README: all listed values are machine-learned estimates of what the stated method would give and should not be cited as calculations or measurements. Some random noise has been added.

ML-DFT (r2SCAN) | the Li_i defect located at the silicon(110)/palladium monosilicide (MnP type) boundary (remark: an idealized interface) | dopant segregation energy (positive if the dopant prefers the semiconductor interior to every interface site) | -0.40 eV
We consider substitutional Te on the Si site located at the silicon(001)/Pt3Ga boundary (remark: an idealized interface), for which the ML-DFT (r2SCAN) interfacial dopant segregation energy is about -1.9 eV.
For the E_b for neutral pair from neutral constituents (positive if bound) for silicon on the tungsten site next to nickel on the tungsten site (SiW–NiW) in tungstenite (tungsten(IV) sulfide) (P6₃/mmc), the ML-hybrid DFT (HSE06) value is 1.4 eV.
For Ba incorporated on the Hf sublattice adjacent to Pd incorporated on the Hf sublattice in HfO2 (Pca21), the ML-hybrid DFT (HSE06) binding energy (neutral pair from neutral constituents, positive = bound) is 1.0 eV.
For As substituting for Cd next to an O interstitial defect (As(Cd)–O(i)) in zincblende CdTe (F-43m), the binding energy (positive if they attract) (between neutral defects) expected from ML-hybrid DFT (HSE06) is 2.92 eV.
With the ML-hybrid DFT (HSE06) functional, the binding energy (positive if they attract) (between neutral defects) for the fluorine-sodium pair (F<sub>Ge</sub>–Na<sub>Ge</sub>) in diamond-cubic Ge works out to 2.65 eV.
Next is the complex formed when a single Co interstitial joins the vacancy-centred Mg3V cluster in diamond cubic Si (Fd-3m), where ML-hybrid DFT (HSE06) puts the attachment energy (one extra neutral interstitial joining a neutral cluster, positive if bound) at 2.7 eV.
Next is one Pt atom in an interstitial position at the silicon(110) face beneath a layer of aluminum (remark: an idealized interface), where ML-DFT (r2SCAN) puts the interfacial segregation energy (energy at the preferred interface site, taking the semiconductor interior as zero) at -3.17 eV.
ML-hybrid DFT (HSE06) puts the E<sub>bind</sub> (> 0 is attractive) for neutral defects for a cobalt–gold defect pair (Co<sub>Si</sub>–Au<sub>i</sub>) in zinc-blende SiGe (chemically ordered alloy) at about 2.1 eV.
Based on ML-r2SCAN+rVV10, the relaxed work of separation (cost per unit area of detaching the film, with the impurity on the more favourable face) for an overlayer of lead(001) on lithium niobate (11-20) (lithium niobate type) with Cl at a coverage of 0.43 ML at the buried interface (remark: this method failed a lab check: a work of adhesion's change between two substrates) is estimated at about 0.42 J/m^2.
